# Estimates from a network trained on simulations for materials that may not exist (not calculations)

* Pd5B2 on Ga2AsP(110): ML-r2SCAN with HSE06 band edges (remark: this method failed a lab check) Schottky barrier height for electrons 1.12 eV
* P21/m In6S7(001) on Fm-3m PbSe(100): ML-r2SCAN+rVV10 with HSE06 band edges VBM of In₆S₇ relative to PbSe -0.45 eV